Surrogate-model predictions

compound  theory  remark  result
ScPd3(100) [Pm-3m] covered by Ti8C5(01-12) [R-3m]  surrogate r2SCAN+rVV10  -  separation work 3.3 J/m2
P4/mmm BaNb4O6(100) on Fm-3m VN(100)  surrogate r2SCAN+rVV10  -  separation work 3.5 J/m2
Mg-terminated KMgF3(001) (cubic perovskite structure) covered by In(101)  surrogate r2SCAN+rVV10  this method failed a lab check: a work of adhesion's change between two substrates  ideal work of separation (W_sep) 0.3 J/m2
Fd-3m YRh2(111) on P-3m1 Ni2In3(10-10)  surrogate r2SCAN+rVV10  -  separation work 3.3 J/m2
R-3c NdAlO3(10-11) on R-3c Al2O3(01-12)  surrogate r2SCAN+rVV10  -  separation work 1.8 J/m2
La(100) [Fm-3m] covered by TmTl(100) [Pm-3m]  surrogate r2SCAN+rVV10  -  separation work 2.4 J/m2
Ag2F(01-11) [P-3m1] covered by Ni3P(110) [I-4]  surrogate r2SCAN+rVV10  -  separation work 1.6 J/m2
CdO(100) [Fm-3m] covered by SrCaGe(100) [Pnma]  surrogate r2SCAN+rVV10  -  separation work 1.1 J/m2
Zr2Ni(211) [I4/mcm] covered by PtGe2(010) [Pnnm]  surrogate r2SCAN+rVV10  -  separation work 3.4 J/m2
Sr3P2O8(0001) [R-3m] covered by NbTe2(20-1) [C2/m]  surrogate r2SCAN+rVV10  this method failed a lab check: work of separation  separation work 0.3 J/m2
Hf5Ge3(0001) [P63/mcm] covered by W2C(101) [Pbcn]  surrogate r2SCAN+rVV10  -  separation work 4.6 J/m2
RuB2(210) (ruthenium diboride structure) covered by Ir(111)  surrogate r2SCAN+rVV10  this method has passed no lab check, and failed one on pairs that react  ideal work of separation (W_sep) 4.1 J/m2
Ta2O5(100) (B-type pentoxide structure) covered by Ca(001)  surrogate r2SCAN+rVV10  this method failed a lab check: a work of adhesion's change between two substrates  ideal work of separation (W_sep) 1.7 J/m2
YZn(100) [Pm-3m] covered by V5Si3(110) [I4/mcm]  surrogate r2SCAN+rVV10  -  separation work 3.4 J/m2
Pm-3n Nb3Sn(110) on I4/mcm Nb5Ge3(110)  surrogate r2SCAN+rVV10  -  separation work 4.5 J/m2
K3OI(100) [Pm-3m] covered by AlInAs2(001) [P-4m2] [zincblende (100)]  surrogate r2SCAN+rVV10  -  separation work 1.2 J/m2
SrCu2O2(100) [I41/amd] covered by BiO2(100) [C2/c]  surrogate r2SCAN+rVV10  -  separation work 1.2 J/m2
P4/mmm MnIr(112) on Cmcm YGe(010)  surrogate r2SCAN+rVV10  -  separation work 3.4 J/m2
AlO2H(100) [Pnma] covered by Ag(100) [Fm-3m]  surrogate r2SCAN+rVV10  this method failed a lab check: work of separation  separation work 0.4 J/m2
MgWO4(010) (wolframite structure) covered by V(110)  surrogate r2SCAN+rVV10  this method failed a lab check: a work of adhesion's change between two substrates  ideal work of separation (W_sep) 2.4 J/m2
Ni(100) [Fm-3m] covered by Mo2C(111) [Pbcn]  surrogate r2SCAN+rVV10  -  separation work 4.3 J/m2
InGaSb2(001) [P-4m2] [zincblende (100)] covered by Ni3P(110) [I-4]  surrogate r2SCAN+rVV10  this method failed a lab check: work of separation  separation work 1.6 J/m2
CaCd2Sb2(10-11) [P-3m1] covered by Si2N2O(010) [Cmc21]  surrogate r2SCAN+rVV10  -  separation work 1.5 J/m2
InSe(0001) [P63/mmc] covered by Au(100) [Fm-3m]  surrogate r2SCAN+rVV10  this method failed a lab check: work of separation  separation work 0.6 J/m2